These calculated values have been blurred a little, so none is exact

| Compound | Symmetry | Case | Method | Remark | Result |
|---|---|---|---|---|---|
| wurtzite GaN | P63mc | C on Ga's site next to interstitial N | approximate HSE06 | - | energy released by the reaction C_Ga(+1) + N_i(-1) → C_Ga–N_i(0) 3.94 eV |
| polar orthorhombic HfO2 | - | Sc on Hf's site next to Ta on Hf's site | approximate HSE06 | some electrons of Sc_Hf–Ta_Hf(-5) may be the host's own; Sc_Hf–Ta_Hf(-5) may not be converged; some electrons of Ta_Hf(-4) may be the host's own | binding energy of the -5 complex -0.66 eV |
| sapphire (Al2O3) | - | nearest-neighbour configuration of F on the O sublattice and C at a site normally held by O | approximate HSE06 | - | complex binding energy, C_O(+2) + F_O(+1) → C_O–F_O(+3) -0.23 eV |
| c-Si | - | complex of an interstitial Ni atom and In substituting for Si at nearest-neighbour separation | approximate HSE06 | - | binding energy associated with In_Si(0) + Ni_i(0) → In_Si–Ni_i(0) 0.78 eV |
| Hf0.5Zr0.5O2 in hafnia's polar orthorhombic form, with Hf and Zr in alternate (001) planes | - | La substituting for Zr paired with one Sr atom in place of a host Hf atom at nearest-neighbour distance | approximate HSE06 | - | binding energy for all-neutral constituents 0.8 eV |
| monoclinic ZrO2 | - | complex of Ca at a Zr site and a missing O atom | approximate HSE06 | the host may rearrange around Ca_Zr–v_O(+2); a lower state of Ca_Zr–v_O(+2) may be missing; the host may rearrange around Ca_Zr(0) | binding energy of the pair in charge state +2 0.8 eV |
| rhombohedral LaAlO3 | - | Mg in place of one Al atom next to a vacant Al site | approximate HSE06 | the host may rearrange around Mg_Al–v_Al(+2); the host may rearrange around v_Al(+2); a lower state of v_Al(+2) may be missing | complex binding energy for total charge +2 0.96 eV |
| 4H-SiC | - | 1NN complex of B at a site normally held by C with Cl on the C sublattice | approximate HSE06 | - | binding energy with pair and constituents neutral 2.82 eV |
| zinc-blende GaAs | F-43m | substitutional Mg on the Ga site as a nearest neighbour of a single Si atom replacing Ga | approximate HSE06 | - | defect-pair binding energy for Mg_Ga(-1) + Si_Ga(+1) → Mg_Ga–Si_Ga(0) 0.11 eV |
| cubic InP | F-43m | P in place of one In atom paired with a vacancy on the In site | approximate HSE06 | P_In–v_In can rearrange into a lower defect; v_In can rearrange into a lower defect | defect-pair binding energy for P_In(+2) + v_In(-3) → P_In–v_In(-1) 2.04 eV |
| bulk 2H-WS2 | - | O on S's site next to O on S's site | approximate HSE06 | - | binding energy (positive if they attract) (O_S(0) + O_S(0) → O_S–O_S(0)) -0.08 eV |
| monoclinic Ga2O3 | - | nearest-neighbor pair of interstitial H and Cl on the O site | approximate HSE06 | - | binding energy (positive if they attract) (Fermi level at the conduction band's bottom) 0.15 eV |
| α-quartz SiO2 | P3221 | Hf_Si substitutional defect as a nearest neighbour of one Hf atom in place of a host Si atom | approximate HSE06 | - | pair binding energy (Hf_Si(0) + Hf_Si(0) → Hf_Si–Hf_Si(0)) -0.49 eV |
| wurtzite ZnO | - | 1NN complex of substitutional Si on the Zn site with Si on the Zn sublattice | approximate HSE06 | Si_Zn–Si_Zn(+4) may not be converged | binding energy (attraction positive) for Si_Zn(+2) + Si_Zn(+2) → Si_Zn–Si_Zn(+4) -1.81 eV |
| β-Si3N4 | - | complex of P at a Si site and a vacant N site | approximate HSE06 | P_Si–v_N can rearrange into a lower defect | binding energy (positive if they attract) (Fermi level at the valence band's top) -1.35 eV |
| rutile SnO2 | P42/mnm | empty Sn lattice site with the Ta-on-Sn substitution as its nearest neighbour | approximate HSE06 | Ta_Sn–v_Sn can rearrange into a lower defect; v_Sn(-4) may not be converged; v_Sn can rearrange into a lower defect | binding energy of the complex formed via Ta_Sn(+1) + v_Sn(-4) → Ta_Sn–v_Sn(-3) 2.89 eV |
| SiGe, ordered as zinc blende (the real alloy is random) | - | B_Ge-C_Si complex | approximate HSE06 | B_Ge–C_Si(-1) can rearrange into a lower defect; C_Si(0) can rearrange into a lower defect | defect-pair binding energy for B_Ge(-1) + C_Si(0) → B_Ge–C_Si(-1) -0.69 eV |
| diamond | - | nearest-neighbor pair of substitutional S on the C sublattice and S substituting for C | approximate HSE06 | - | binding energy (Fermi level at the conduction band's bottom) 3.09 eV |